Machine-learning estimates for real and hypothetical materials (not calculations)

| Compound | Symmetry | Method | Estimated band gap in the presence of spin-orbit coupling [eV] |
|---|---|---|---|
| Sr₂Ir₂In | C2/c, monoclinic | ML-r2SCAN meta-GGA | 0.00 |